Surrogate-model predictions.

crystal; symmetry; system; functional; remark; result
Sc6HfZr3; P21/m; -; ML-DFT-r2SCAN; -; bulk modulus 70 GPa
NaInCu2F8; No. 97; -; ML-r2SCAN+U; -; bulk modulus 75 GPa
Ca2Mn2Ge2N; No. 12; -; ML-DFT-r2SCAN; -; plasma frequency 1.96 eV
LaPd7As2; I4/mmm; -; ML-r2SCAN+rVV10; -; plasma frequency 3.82 eV
Sr3Mn2ReO9; R-3m; -; ML-r2SCAN+U; -; predicted band gap 0.00 eV
Si3Mo2WO15; No. 9; Ni_i center; an ML model of the study of a defect (r2SCAN, against HSE06's band edges); further charges may be stable; defect's formation energy in mid-gap, under the growth that favours it -0.67 eV
NbSe2(0001)/CuGaO2(01-12) Schottky contact; -; -; ML-r2SCAN+rVV10 with HSE06 band edges; this method failed a lab check; electron barrier 1.64 eV
tungsten disulphide; No. 194; Zr_W center; an ML model of the study of a defect (r2SCAN+rVV10, against HSE06's band edges); further charges may be stable; defect's formation energy in mid-gap, under the growth that favours it 1.34 eV
lanthanum yttrium oxide; No. 15; (130) face; ML-r2SCAN+rVV10; -; surface energy 1.21 J/m²
Bi3Co gate electrode on a-SiO2; -; -; ML-DFT-r2SCAN; "a learned potential made the glass; this method failed a lab check"; effective work function 4.03 eV
Hf3Zr2Ge4; P21/c; (10-2) surface; ML-DFT-r2SCAN; -; work function 3.84 eV
HfW3Cl10; No. 148; -; ML-r2SCAN+rVV10; -; predicted band gap 3.21 eV
In2AsP/a-Sr0.7Al0.3O1.15 interface; -; -; ML-r2SCAN with hybrid band edges; "a learned potential made the glass; this method failed a lab check"; electron barrier 2.62 eV
TiAl3(101)/hexagonal BN(0001) stack; -; -; ML-r2SCAN+rVV10; this method failed a lab check; work of separation 0.33 J/m²
Hf2Zr4Sc2Ti4Co3; No. 12; -; ML-DFT-r2SCAN; -; shear modulus 43.2 GPa
ZrS2(0001)/TmN(100) heterojunction; -; -; ML-r2SCAN+rVV10 with HSE06 band edges; 4f levels left out; valence offset (film less substrate) -1.05 eV